| Compound | Space group | Case | Theory | Remark | Result |
|---|---|---|---|---|---|
| Pr2AlZnInAg | Pmmm | - | ML-DFT-r2SCAN | - | elastic shear modulus 36.7 GPa |
| Y2InCu3IrO12 | Cmce | - | ML-DFT-HSE06 | - | ion-clamped dielectric constant 7.34 |
| GaAs0.5625Sb0.4375/GaAs0.875Sb0.125 on InP(001) | - | - | ML-HSE06 with spin–orbit coupling | this method failed a lab check | valence band offset E_v(first layer) − E_v(second layer) 0.09 eV |
| non-crystalline TiTeOx (Ti:Te = 55:45) | - | - | ML-r²SCAN with HSE06's shift | a learned potential made the glass; this method failed a lab check | estimated E_g (Tauc) 3.62 eV |
| MoB deposited on AlGaN2(0001) | - | - | ML-DFT-r2SCAN | - | interfacial energy σ 2.19 J m⁻² |
| I4/mcm Zr2Ni(211) contact to P4/ncc Sr3SiO5(101) | - | - | ML-r²SCAN+rVV10 with HSE06 band edges | this method failed a lab check | electron barrier height 1.54 eV |
| strontium platinum tin silicide (SrPtSnSi2) | I4mm | - | ML-DFT-r2SCAN | - | heat of formation -0.64 eV per atom |
| P4/mmm CoPt(001) contact to I222 Ag2BaSnS4(001) | - | - | ML-r²SCAN+rVV10 with HSE06 band edges | this method failed a lab check | electron barrier height 1.00 eV |
| P6_3/mmc Ta2GaC(0001) contact to I4/mmm Sr4As2O(101), coincidence cell 3 | - | - | ML-r²SCAN+rVV10 with HSE06 band edges | this method failed a lab check | electron barrier height 0.07 eV |
| lead strontium bismuth oxide (PbSr3Bi4O12) | P1 | - | ML-DFT-r2SCAN | - | electron band mass 0.73 mₑ |
| In0.75Ga0.25As0.5625P0.4375/AlAs0.375Sb0.625 heterojunction on a (001) InP substrate | - | - | ML-HSE06 with spin–orbit coupling | this method failed a lab check | valence band offset E_v(first layer) − E_v(second layer) -0.30 eV |
| zirconium cobalt hydride (Zr4Co2H) | Fd-3m | (1 1 1)-oriented surface | ML-RPBE | - | ΔE_O (RPBE) -2.74 eV |
| cadmium vanadium oxide (CdV2O6) | C2/m | nickel atom occupying a vanadium lattice site (Ni_V) | ML-r²SCAN with HSE06 band edges | further charges may be stable | (+/0) thermodynamic transition level above the valence band edge 1.12 eV |
| NiAl(110)/Al-terminated Ti2AlN(0001) | - | - | ML-r²SCAN+rVV10 | this method failed a lab check | work of separation 2.99 J m⁻² |
| NaMoSeS | P-1 | - | ML-DFT-HSE06 | - | estimated band gap 1.50 eV |
| francium palladium phosphide (Fr2PdP2) | Cmcm | - | ML-DFT-r2SCAN | - | static ε_r 11.8 |